Values estimated by a neural network for real and hypothetical materials (not calculations)

formula, symmetry, case, functional, κ_lat (c axis) [W/m·K]
C9H18S2Te, P21, at 300 kelvin, ML-r2SCAN+rVV10, 1.0
InMn2AgSe4, I-42m, at 300 kelvin, ML-DFT (r2SCAN), 1.4
HfCu2O3, P4/nmm, at 300 kelvin, ML-r2SCAN+rVV10, 2.3
Tl3Ta3O12B2, P-62m, at 300 kelvin, ML-DFT (r2SCAN), 1.5
defect chalcopyrite Ga2MgSe4, -, at 300 kelvin, ML-r2SCAN+rVV10, 8
Nb2O5, Pmmn, at 300 K, ML-DFT (r2SCAN), 8
LiAg2VO4, Cc, at 300 K, ML-DFT (r2SCAN), 1.0
CrMg2TeO8, Cmmm, at 300 kelvin, ML-DFT (r2SCAN), 26
SrSnV2MoO11, Cc, at 300 K, ML-DFT (r2SCAN), 1.2
Zn2InCuSn6S13, I-4, at 300 K, ML-DFT (r2SCAN), 1.5
SmLiO2, P21/c, at 300 kelvin, ML-DFT (r2SCAN), 2.9
La3YZr4Bi8Pt8, P1, at 300 K, ML-DFT (r2SCAN), 2.7
Ba4Te3S, Pmmm, at 300 kelvin, ML-r2SCAN+rVV10, 2.8
MgF2, R-3m, at 300 kelvin, ML-r2SCAN+rVV10, 11
LaF3, P63/m, at 300 kelvin, ML-DFT (r2SCAN), 6
Sn2N2S, P63/mmc, at 300 kelvin, ML-DFT (r2SCAN), 15
RbLiCl2, C2/c, at 300 K, ML-r2SCAN+rVV10, 0.7
Co2Ge2O7, P21, at 300 kelvin, ML-DFT (r2SCAN), 11
Mg3Te2S, P3m1, at 300 kelvin, ML-r2SCAN+rVV10, 6
ZnK4P2, R-3m, at 300 kelvin, ML-r2SCAN+rVV10, 1.5
Ca6LaTi10Cr2Se6O24, R3, at 300 K, ML-r2SCAN+U, 3.2
Cd3SeS2, Fdd2, at 300 kelvin, ML-r2SCAN+rVV10, 4
BiY2Li3Se6, C2/m, at 300 kelvin, ML-r2SCAN+rVV10, 1.1
Ca2HfGa7SbSe24, C2, at 300 K, ML-DFT (r2SCAN), 0.6
Al16Ga16As31P, P-1, at 300 kelvin, ML-DFT (r2SCAN), 28
SrGeOS2, P212121, at 300 kelvin, ML-DFT (r2SCAN), 1.2
Ga4CdAs4S, R3m, at 300 kelvin, ML-r2SCAN+rVV10, 10
Ba7GeB6O18, R-3, at 300 kelvin, ML-DFT (r2SCAN), 1.4
LaTe2O4I, P4/mmm, at 300 kelvin, ML-DFT (r2SCAN), 1.3
Pd2AgS3, P-3m1, at 300 kelvin, ML-DFT (r2SCAN), 0.8
HfLiYS4, Imma, at 300 kelvin, ML-DFT (r2SCAN), 4
TaTbO4, P-31m, at 300 kelvin, ML-DFT (r2SCAN), 6